{"compound": "C26F39Cl2DyN2O4", "space_group": "C2", "method": "ML-r²SCAN+rVV10 shifted to the HSE06 gap", "ideal solar cell efficiency for a 0.5 μm thick absorber with direct absorption only [%]": 0.1}
{"compound": "YMgTiPo4", "space_group": "R-3, rhombohedral", "method": "ML-r²SCAN shifted to the HSE06 gap", "ideal solar cell efficiency for a 0.5 μm thick absorber with direct absorption only [%]": 24.9}
{"compound": "NaY4ClO6F6", "space_group": "Cm, monoclinic", "method": "ML-r²SCAN shifted to the HSE06 gap", "ideal solar cell efficiency for a 0.5 μm thick absorber with direct absorption only [%]": 0.0}
{"compound": "Cd4Sr2Be4B14O31", "space_group": "P1", "method": "ML-r²SCAN shifted to the HSE06 gap", "ideal solar cell efficiency for a 0.5 μm thick absorber with direct absorption only [%]": 0.0}
{"compound": "CsMoO2F3", "space_group": "C2/c", "method": "ML-r²SCAN shifted to the HSE06 gap", "ideal solar cell efficiency for a 0.5 μm thick absorber with direct absorption only [%]": 0.1}
{"compound": "calcium tetrafluoroborate", "space_group": "C2/m, monoclinic", "method": "ML-r²SCAN+rVV10 shifted to the HSE06 gap", "ideal solar cell efficiency for a 0.5 μm thick absorber with direct absorption only [%]": 0.0}
{"compound": "BiB2O4F", "space_group": "P32", "method": "ML-r²SCAN shifted to the HSE06 gap", "ideal solar cell efficiency for a 0.5 μm thick absorber with direct absorption only [%]": 0.0}
{"compound": "C10H4Cl4N2", "space_group": "P-1, triclinic", "method": "ML-r²SCAN+rVV10 shifted to the HSE06 gap", "ideal solar cell efficiency for a 0.5 μm thick absorber with direct absorption only [%]": 0.0}
{"compound": "YAlW2O8", "space_group": "P2, monoclinic", "method": "ML-r²SCAN+U shifted to the HSE06 gap", "ideal solar cell efficiency for a 0.5 μm thick absorber with direct absorption only [%]": 20.9}
{"compound": "CuSbPH6CO8", "space_group": "P-1, triclinic", "method": "ML-r²SCAN+rVV10 shifted to the HSE06 gap", "ideal solar cell efficiency for a 0.5 μm thick absorber with direct absorption only [%]": 0.0}
{"compound": "RbK3FeH6", "space_group": "R-3m, rhombohedral", "method": "ML-r²SCAN shifted to the HSE06 gap", "ideal solar cell efficiency for a 0.5 μm thick absorber with direct absorption only [%]": 1.4}
{"compound": "Sr4Li9Ca8O24", "space_group": "P1, triclinic", "method": "ML-r²SCAN+U shifted to the HSE06 gap", "ideal solar cell efficiency for a 0.5 μm thick absorber with direct absorption only [%]": 4.3}